Machine-learning estimates, not calculations

- Pd3S(001) deposited on MgB2(10-11): ML-predicted r²SCAN+rVV10 work of separation 2.64 J/m²
- V2C(110) deposited on CdAs2O6(10-10): ML-predicted r²SCAN+rVV10 (remark: this method failed a lab check: work of separation) work of separation 4.68 J/m²
- HfTe3(001) deposited on RuIn3(101): ML-predicted r²SCAN+rVV10 (remark: this method failed a lab check: work of separation) work of separation 1.08 J/m²
- TaN(10-10) (P-6m2) deposited on CuBSe2(110): ML-predicted r²SCAN+rVV10 (remark: this method failed a lab check: work of separation) work of separation 0.64 J/m²
- AgScSe2(10-10) deposited on Ca3SiO(110): ML-predicted r²SCAN+rVV10 work of separation 1.31 J/m²
- Co2Si(101) deposited on Nb5B6(010): ML-predicted r²SCAN+rVV10 work of separation 5.18 J/m²
- NdPt2(110) deposited on NaInS2(10-14): ML-predicted r²SCAN+rVV10 (remark: this method failed a lab check: work of separation) work of separation 1.47 J/m²
- Pnma Cd2GeAs4(100) on Pmn21 AgCu2PS4(010): ML-predicted r²SCAN+rVV10 work of separation 0.6 J/m²
- HoTl(100) deposited on GeSb2Te4(0001): ML-predicted r²SCAN+rVV10 (remark: this method failed a lab check: work of separation) work of separation 2.17 J/m²
- V(100) deposited on ZnGa2Te4(100): ML-predicted r²SCAN+rVV10 (remark: this method failed a lab check: work of separation) work of separation 1.99 J/m²
- Sn(110) deposited on MgAl2C2(10-11): ML-predicted r²SCAN+rVV10 (remark: this method failed a lab check: work of separation) work of separation 0.84 J/m²
- Fm-3m Ir(100) on Pnnm CrB4(101): ML-predicted r²SCAN+rVV10 work of separation 5.14 J/m²
- Pd2B(101) deposited on VTc(110): ML-predicted r²SCAN+rVV10 work of separation 4.16 J/m²
- Hf3Ge2(110) deposited on Zr2Se(110): ML-predicted r²SCAN+rVV10 work of separation 3.21 J/m²
- Fe(100) deposited on Ir3Si(101): ML-predicted r²SCAN+rVV10 work of separation 4.35 J/m²
- film of Ca(111) on B-type pentoxide-structured Nb2O5(110): ML-predicted r²SCAN+rVV10 (remark: this method failed a lab check: a work of adhesion's change between two substrates) work of separation 2.97 J/m²